- Pt(001)–LaAlO<sub>3</sub>(10−14) interface: ML-r2SCAN+rVV10 with HSE06 band edges Schottky barrier Φ<sub>n</sub> 2.37 eV
- K(110)–Ta<sub>2</sub>O<sub>5</sub>(111) interface: ML-r2SCAN+rVV10 with HSE06 band edges Schottky barrier Φ<sub>n</sub> 0.35 eV